Estimates for ideal, clean interfaces

{"formula": "Fm-3m Cu(110) on Fm-3m Fe3Al(110)", "xc": "estimated r2SCAN+rVV10", "work of separation [J/m²]": 3.5}
{"formula": "Al(111) on O-ended PdCoO2(0001) (delafossite structure)", "xc": "estimated r2SCAN+rVV10", "remark": "this method has passed no lab check, and failed one on pairs that react", "work of separation [J/m²]": 4.59}
{"formula": "rhombohedral NdAlO3(01-12) covered by kesterite Cu2ZnSnS4(100)", "xc": "estimated r2SCAN+rVV10", "work of separation [J/m²]": 1.1}
{"formula": "tetragonal Zr2Ni(101) covered by tetragonal Mo3B2(100)", "xc": "estimated r2SCAN+rVV10", "work of separation [J/m²]": 4.79}
{"formula": "cubic Ba3SnO(110) covered by B2 ErMg(110)", "xc": "estimated r2SCAN+rVV10", "work of separation [J/m²]": 0.91}
{"formula": "rhombohedral Ni3S2(10-11) covered by L12 NbRh3(110)", "xc": "estimated r2SCAN+rVV10", "work of separation [J/m²]": 2.86}
{"formula": "orthorhombic ScAlN2(010) [wurtzite (10-10)] covered by cubic Fe(110)", "xc": "estimated r2SCAN+rVV10", "remark": "this method failed a lab check: work of separation", "work of separation [J/m²]": 2.06}
{"formula": "cubic HfPdSn(110) covered by cubic LaZn(110)", "xc": "estimated r2SCAN+rVV10", "remark": "this method failed a lab check: work of separation", "work of separation [J/m²]": 2.63}
{"formula": "L12 NbRh3(110) covered by rhombohedral Bi3Se4(0001)", "xc": "estimated r2SCAN+rVV10", "work of separation [J/m²]": 2.77}
{"formula": "trigonal BaMg2Sb2(0001) covered by tetragonal BaWO4(001)", "xc": "estimated r2SCAN+rVV10", "work of separation [J/m²]": 0.69}
{"formula": "tetragonal ZrS(001) covered by L12 NbIr3(110)", "xc": "estimated r2SCAN+rVV10", "work of separation [J/m²]": 2.61}
{"formula": "Pnma Sr2Sn(100) on Cmc21 Ca3Ti2O7(110)", "xc": "estimated r2SCAN+rVV10", "work of separation [J/m²]": 1.16}
{"formula": "orthorhombic GeS(001) covered by cubic ScSe(100)", "xc": "estimated r2SCAN+rVV10", "remark": "this method failed a lab check: work of separation", "work of separation [J/m²]": 0.51}
{"formula": "P6/mmm VB2(10-12) on C2/m NbSb2(20-1)", "xc": "estimated r2SCAN+rVV10", "work of separation [J/m²]": 2.38}
{"formula": "tetragonal TaAs(001) covered by trigonal Zr5Te6(11-20)", "xc": "estimated r2SCAN+rVV10", "work of separation [J/m²]": 3.11}
{"formula": "orthorhombic LaScO3(100) covered by bcc V(110)", "xc": "estimated r2SCAN+rVV10", "remark": "this method failed a lab check: work of separation", "work of separation [J/m²]": 2.58}
{"formula": "cubic YPd3(100) covered by rock-salt TbTe(100)", "xc": "estimated r2SCAN+rVV10", "work of separation [J/m²]": 2.24}
{"formula": "P6/mmm ScB2(11-20) on Pm-3m SmRh(110)", "xc": "estimated r2SCAN+rVV10", "work of separation [J/m²]": 3.06}
{"formula": "tetragonal BPO4(100) covered by rhombohedral BaSiF6(10-10)", "xc": "estimated r2SCAN+rVV10", "work of separation [J/m²]": 0.27}
{"formula": "ZrSi2-type HfGe2(010) covered by cubic Nb3Ge(100)", "xc": "estimated r2SCAN+rVV10", "work of separation [J/m²]": 3.8}
{"formula": "δ-NbN(100) covered by tetragonal Pd4S(001)", "xc": "estimated r2SCAN+rVV10", "work of separation [J/m²]": 2.41}
{"formula": "zinc-blende ZnTe(110) covered by hexagonal YB2(10-11)", "xc": "estimated r2SCAN+rVV10", "remark": "this method failed a lab check: work of separation", "work of separation [J/m²]": 1.29}
{"formula": "C15 HfMo2(111) covered by cubic PtSn2(111)", "xc": "estimated r2SCAN+rVV10", "work of separation [J/m²]": 3.3}
{"formula": "D03 Fe3Al(100) covered by hexagonal VB2(10-12)", "xc": "estimated r2SCAN+rVV10", "work of separation [J/m²]": 5.51}
{"formula": "rhombohedral Bi(0001) covered by hexagonal PtSn(10-11)", "xc": "estimated r2SCAN+rVV10", "work of separation [J/m²]": 1.3}
{"formula": "cubic In2O3(100) covered by tetragonal YB4(001)", "xc": "estimated r2SCAN+rVV10", "remark": "this method failed a lab check: work of separation", "work of separation [J/m²]": 3.17}
{"formula": "half-Heusler LiZnP(110) covered by bcc Ta(110)", "xc": "estimated r2SCAN+rVV10", "remark": "this method failed a lab check: work of separation", "work of separation [J/m²]": 2.64}
{"formula": "Pnma HfSi(001) on P-3m1 Co2AlSi2(0001)", "xc": "estimated r2SCAN+rVV10", "work of separation [J/m²]": 3.6}
{"formula": "P63mc MoN(10-10) on P4/nmm NdSF(001)", "xc": "estimated r2SCAN+rVV10", "remark": "this method failed a lab check: work of separation", "work of separation [J/m²]": 1.24}
{"formula": "P63/m LaBr3(10-10) on Cmcm TlI(010)", "xc": "estimated r2SCAN+rVV10", "work of separation [J/m²]": 0.23}
{"formula": "Au(111) on WSi-ended W5Si3(110) (W5Si3 structure)", "xc": "estimated r2SCAN+rVV10", "remark": "this method has passed no lab check, and failed one on pairs that react", "work of separation [J/m²]": 3.4}
{"formula": "cubic NaCl(100) covered by monoclinic NdS2(100)", "xc": "estimated r2SCAN+rVV10", "work of separation [J/m²]": 0.71}